Provenance: each value below was estimated by a machine-learned model emulating the named method, and none was calculated or measured. Some random noise has been added.

Here the complex binding energy (sum of the two neutral formation energies minus that of the neutral pair) for an interstitial C atom with the C-on-N substitution as its nearest neighbour in bulk hexagonal BN is given by ML-HSE06 as about 2.40 eV.
ML-HSE06 | an extra Ni atom between lattice sites next to P occupying one N site in cubic BN | neutral-state binding energy | 1.3 eV
The ML-HSE06 result for the complex binding energy (sum of the two neutral formation energies minus that of the neutral pair) of a single Li interstitial next to an interstitial Li atom in zinc-blende CdTe is 1.0 eV.
The table lists the ML-HSE06 neutral complex binding energy for the Si_Sc substitutional defect paired with one F atom in place of a host O atom at nearest-neighbour distance in bixbyite Sc2O3 as 0.8 eV.
Density functional theory with ML-HSE06 puts the neutral-state binding energy for Fe occupying one Ti site and one F atom in place of a host O atom in adjacent positions in the anatase TiO2 lattice at 3.65 eV.
System: the Ti_Ga substitutional defect and an interstitial H atom on neighbouring sites in GaSb (F-43m); functional: ML-HSE06; neutral-pair binding energy: 1.39 eV.
Here the neutral-pair binding energy for the 1NN complex of Cl at a site normally held by S with Cl on the S sublattice in monolayer WS2 is given by ML-HSE06 as 1.1 eV.
This section concerns an interstitial Co atom and H substituting for O side by side in LaAlO3, whose binding energy (energy released when two neutral defects form a neutral pair) in ML-HSE06 is about 3.2 eV.
